compound & symmetry & system & functional & result \\
\hline
CsYO$_{2}$ & #166 & - & ML-r2SCAN+rVV10 and r2SCAN & polaron-renormalised hole mass 4.9 m_e \\
PdRh$_{4}$Pt$_{5}$ & #123 & - & ML-DFT-r2SCAN & elastic stiffness C11 424 GPa \\
Gd$_{2}$NBr$_{2}$Cl & #12 & - & ML-r2SCAN+rVV10 & isochoric specific heat capacity (298 K) 0.257 J g⁻¹ K⁻¹ \\
PbTeS$_{3}$ & #62 & - & ML-r2SCAN+rVV10 and r2SCAN & e⁻ polaron eff. mass 0.63 m_e \\
Rb$_{15}$Na$_{5}$H$_{12}$Cl$_{8}$ & #19 & - & ML-r2SCAN+rVV10 & splitting between the lowest and second-lowest conduction bands 0.11 eV \\
MgInGaSe$_{4}$ & #162 & - & ML-r2SCAN + spin-orbit coupling & k-linear conduction-band spin-splitting coefficient 0.0000 eV Å \\
Mg4Zn9Ag3Pd8 & Pca21 & - & ML-DFT-r2SCAN & width of the hyperbolic frequency range 0.000 eV \\
Li$_{2}$NiSi$_{2}$ & #164 & - & ML-DFT-r2SCAN & ε$_{2}$ at 2 eV excluding the intraband (Drude) term 9.9 \\
Ba2Pd4Sn3Sb & P-4m2 & - & ML-DFT-r2SCAN & R(550 nm) 58.0 % \\
BiSiSe$_{3}$ & #148 & - & ML-r2SCAN+rVV10 & F$_{vib}$ including zero-point energy at 50 K 29.5 meV/atom \\
B20H18Ti2O6 & P-1 & - & ML-r2SCAN+rVV10 shifted to the HSE06 gap & ideal PCE at 0.5 μm absorber thickness (direct transitions only) 10.0 % \\
Cu$_{3}$VAsO$_{7}$ & #107 & - & ML-r2SCAN+U & predicted band gap including spin-orbit coupling 0.85 eV \\
Y$_{13}$Sc$_{13}$Ir$_{2}$Rh$_{2}$ & #66 & - & ML-DFT-r2SCAN & spin polarization ratio at the Fermi energy (absolute value) 3.2 % \\
Sr2Ag(PO4)2 & C2/m & (001) surface, from the bulk band edges & ML-DFT-r2SCAN & conduction band minimum below the vacuum level 5.08 eV \\
CuAuBe$_{4}$ & #216 & - & ML-DFT-r2SCAN & Θ$_{D}$ from the first moment of the phonon DOS 701 K \\
Sc4Pt5Cu & Fmmm & - & ML-DFT-r2SCAN & R(633 nm) 53.0 % \\
MgCdAs$_{2}$Se$_{3}$O$_{3}$ & #8 & - & ML-r2SCAN+rVV10 and r2SCAN & maximum thickness-mode electromechanical coupling coefficient k_t² 2.30 % \\
CeSrS$_{3}$ & #62 & - & ML-DFT-r2SCAN & characteristic Debye temperature Θ 293 K \\
Y2ZrPd2 & P4/mbm & - & ML-DFT-r2SCAN & mean sound velocity v$_{m}$ 2.12 km s⁻¹ \\
NaGeON & #29 & - & ML-DFT-r2SCAN & maximum phonon frequency 916 1/cm \\
H$_{13}$C$_{13}$N$_{2}$Cl$_{3}$ & #14 & - & ML-r2SCAN+rVV10 & E(VB) − E(VB−1) 0.002 eV \\
Ca$_{5}$MgAg$_{6}$ & #71 & - & ML-DFT-r2SCAN & ε$_{2}$ at 0.75 eV excluding the intraband (Drude) term 34.2 \\
AgZn$_{6}$In & #10 & - & ML-DFT-r2SCAN & elastic stiffness C12 61 GPa \\
Rb2Pb2Te3 & I213 & - & ML-r2SCAN+rVV10 & predicted change in the smallest direct energy gap per unit volumetric strain 1.96 eV \\